Output of a DFT surrogate for possibly hypothetical materials

ML-r²SCAN+rVV10 run on AlGaN2(110) (Pmc2_1) [wurtzite (10-10)]/SnF3(100) (Fm-3m) finished: shortest nearest-neighbour distance across the interface = 1.77 Å
ML-r²SCAN shifted to the HSE06 gap run on tetragonal sodium orthotantalate (No. 139) finished: Δn(λ → ∞) = 0.094
ML-DFT (r2SCAN) run on tetragonal Pd4TiTaHf2 (No. 123) finished: Young's modulus (Y) = 125 GPa
ML-r²SCAN+U shifted to the HSE06 gap run on rhombohedral Cu2Ti3TaP6O24 (No. 146) finished: refractive index n in the crystallographic c direction at λ = 589 nm = 1.81
ML-DFT (r2SCAN) run on monoclinic Ti4NTe5 (No. 12) finished: largest principal plasma frequency = 3.02 eV
ML-r²SCAN+U run on rhombohedral YFeO3 (No. 148) finished: largest phonon band gap = 10 cm⁻¹
ML-DFT (r2SCAN) run on tetragonal Ra5Si3F (No. 140) (remark: probably metallic, and in good metals electrons carry most of the heat) finished: glass limit of κ_lat = 0.322 W/mK
ML-DFT (r2SCAN) run on monoclinic Ag3Mn2NaGe2S8 (No. 12) finished: highest Γ-point LO phonon wavenumber = 419 cm⁻¹
ML-DFT (r2SCAN) run on orthorhombic WTaSi (No. 63) finished: ε′(633 nm) = 6.4
ML-r²SCAN+rVV10 run on triclinic Ge26H18Br2At2PdN4O6S2 (No. 2) finished: estimated min. direct gap = 1.51 eV
ML-DFT (r2SCAN) run on V4Cr2SbRu2Rh5 (P312) finished: reflectivity at 550 nm = 63.1 %
ML-r²SCAN shifted to the HSE06 gap+SOC run on tetragonal PtTm2BaO5 (No. 127) finished: direct absorption onset at α = 1 μm⁻¹ = 3.84 eV
ML-r²SCAN+U run on monoclinic SrFeNbO4F2 (No. 14), 300 K finished: phonon thermal diffusivity D_ph = 0.83 mm²/s
ML-DFT (r2SCAN) run on Zn4Cd6Te5S5 (P21/m) finished: vibrational free energy F_vib at T = 1000 K = -466 meV per atom
ML-DFT (r2SCAN) run on orthorhombic Mo6Cu2GdPN3 (No. 63) finished: ε″ (interband, 3 eV) = 18.5
ML-DFT (r2SCAN) run on Ti2CrSi2 (P4/mbm) finished: width of the magnon spectrum = 345 meV
ML-DFT (r2SCAN) run on MgN4O11 (P21/c) finished: mean LO phonon frequency ω_LO = 56.4 meV
ML-DFT (r2SCAN) run on orthorhombic Th2AlGe2Au (No. 29) finished: elastic tensor component C33 = 173 GPa
ML-DFT (r2SCAN) run on tetragonal Zn4Hf (No. 139) finished: reflectivity at 550 nm = 46.5 %
ML-r²SCAN+U run on orthorhombic Sc3YO5 (150) (No. 63), from the bulk band edges finished: E_vac − E_CBM = 2.11 eV
ML-DFT (r2SCAN) run on orthorhombic CuRhNbY (No. 47) finished: reflectance dip wavelength = 435 nm
ML-DD-r²SCANH with spin-orbit coupling run on rhombohedral Bi3Ga15Se23 (No. 160) finished: DD-r2SCANH minimum direct gap minus fundamental gap = 0.040 eV
ML-r²SCAN+rVV10 run on NiTe2(0001) (P-3m1)/GdGaO3(100) (Pnma) finished: interface dipole = -0.01 eV
ML-DFT (r2SCAN) run on WIr2 (Cmcm) (remark: probably metallic, and in good metals electrons carry most of the heat) finished: glass limit of κ_lat = 1.10 W/mK
ML-r²SCAN+rVV10 run on R-3m Ti5Al2C3(0001) on F-43m BAs(111)B finished: interface dipole = -0.01 eV
ML-r²SCAN+U and HSE06 run on monoclinic CoCs2GeO4 (No. 4) finished: effective e_33 along the optimum direction = 0.10 C/m2
ML-DFT (r2SCAN) run on Ti4CuCo3 (F-43m) finished: ε″ (interband, 3 eV) = 21.8
ML-r²SCAN+SOC run on orthorhombic Cs4RbI5 (No. 71) finished: conduction-band spin-splitting coefficient α = 0.0000 eV Å
ML-DFT (r2SCAN) run on Ti67N15W18 glass (remark: a learned potential made the glass) finished: average coordination number = 11.7
ML-r²SCAN+rVV10 run on orthorhombic YPTe (No. 62), 300 K finished: κ_lat (c axis) = 3.53 W/mK
ML-r²SCAN with HSE06 band edges run on ZrZn/SiGe(110) contact (remark: this method failed a lab check) finished: Schottky barrier Φ_p = 0.47 eV
ML-DFT (r2SCAN) run on orthorhombic CoWSi2 (No. 71) finished: imaginary part of the dielectric function at 633 nm = 16.0